Machine-learning estimates for known or invented materials (not first-principles results):

ML-r²SCAN+rVV10 run on NiAl(110) on KMgF3(110) (cubic perovskite structure) (remark: this method failed a lab check) finished: reversible work per unit area to separate the interface into two free surfaces = 0.61 J/m²
ML-DFT-HSE06 run on BaAlCl5 [P21] finished: electronic dielectric constant = 2.71
ML-r²SCAN+rVV10 run on La4CaTe7 [Cm], (021) surface finished: γ_surf = 0.60 J/m²
ML-r²SCAN with HSE06 band edges run on Mg2ZnO3 [P-3m1], Fe on Mg's site (remark: further charges may be stable) finished: (0/-1) CTL above the VBM = 4.86 eV
ML-DFT-r2SCAN run on Zr5Ge4 [Cmce], (110) surface finished: γ_surf = 1.75 J/m²
an ML model of the study of adsorption in HSE06 (starting from r²SCAN's structures) run on Si3SnS8O24 [I-4], (101) surface finished: adsorption energy E_ads of OH calculated with the HSE06 hybrid functional = 0.99 eV
ML-DFT-r2SCAN run on AlScZr2(113) surface [P4/mmm] finished: γ_surf = 1.67 J/m²
ML-r²SCAN with HSE06 band edges run on PdSn4 on an α-Ga2O3 (0001) substrate (remark: this method failed a lab check) finished: n-type SBH = 1.41 eV
ML-DFT (LDA) run on Ir2SiY2 [R3] finished: G = 39.4 GPa
ML-DFT-r2SCAN run on Hf3OZr6(100) surface [Cmc2_1] finished: work function = 3.38 eV
ML-DFT-r2SCAN run on Ag2BaCu2Ga6Mg4 [Cmc2_1] finished: formation energy per atom = -0.23 eV per atom
ML-DFT-r2SCAN run on TiIr on AlGaN2(0001) finished: interfacial energy per unit area (γ_int) = 0.27 J/m²
ML-DFT-r2SCAN run on AlSb15Sn4 [P4/mmm] finished: Drude plasma energy ħΩ_p = 6.71 eV
ML-DFT-HSE06 run on C6H3FeF2O5 [C2/c] finished: estimated band gap = 3.14 eV
ML-HSE06, on the structure from r²SCAN+U run on Co2MgNaO6Sb [C2/m] finished: electronic dielectric constant = 3.48
ML-DFT-r2SCAN run on MoTiV2 [F-43m], neutral Mo vacancy, Mo-rich finished: energy of formation = 3.00 eV
ML-DFT-r2SCAN run on AtO6RhSr [P312] finished: formation energy per atom = -1.20 eV per atom
ML-r²SCAN with HSE06 band edges run on HfO4Pt [I4_1/a], Pt self-interstitial (remark: further charges may be stable) finished: (+1/0) CTL above the VBM = 2.12 eV
ML-DFT-HSE06 run on Cd3TeSe2 [I-4m2] finished: estimated band gap = 1.36 eV
ML-r²SCAN+rVV10 run on GaRbS2 [I-42d] finished: formation energy per atom = -1.21 eV per atom
ML-r²SCAN+rVV10 run on chalcopyrite CuBS2 (110) grown on cubic AlP (111)B, coincidence cell 3 (remark: this method failed a lab check) finished: work per unit area to separate the interface into two free surfaces = 0.73 J/m²
ML-DFT-r2SCAN run on BrCa2Ir5O9 [Pnn2] finished: electron band mass = 1.60 m_0
ML-DFT-r2SCAN run on Gd6MoO12 [R-3], neutral Mo vacancy, Mo-rich finished: energy of formation = 14.68 eV
ML-DFT-r2SCAN run on FeRh17Ru15(031) surface [Amm2] finished: adsorption energy E_ads of O at the r2SCAN level = -0.57 eV
ML-r²SCAN+rVV10 run on Y2GeTe4 [P2/c] (remark: without LO-TO splitting) finished: maximum zone-center phonon frequency (no LO-TO splitting) = 183 cm⁻¹
ML-DFT-r2SCAN run on LaRh2AgP [P4/nmm] finished: bulk elastic modulus = 138 GPa
ML-DFT-HSE06 run on alpha-lithium iodate finished: estimated band gap = 5.25 eV
ML-DFT-r2SCAN run on BiLa3S6(102) surface [P2_1/c] finished: ionization potential (IP) = 5.41 eV
ML-DFT-r2SCAN run on Pd8Zn2Se [P4/mmm] finished: bulk elastic modulus = 159 GPa
ML-r²SCAN+U run on AcKO4Ti(110) surface [P4/nmm] finished: γ_surf = 0.90 J/m²
ML-r²SCAN+rVV10 run on ClCs2F5Th [P4_2/n] (remark: without LO-TO splitting) finished: maximum zone-center phonon frequency (no LO-TO splitting) = 483 cm⁻¹
ML-r²SCAN+rVV10 run on CaPbS2 [Cmmm] finished: electron band mass = 0.271 m_0